Neural-network predictions.

Rb<sub>2</sub>ZnTe<sub>2</sub> (rubidium zinc telluride) in Ibam was studied in ML-r²SCAN+rVV10, where its rigidity modulus equals 8 GPa.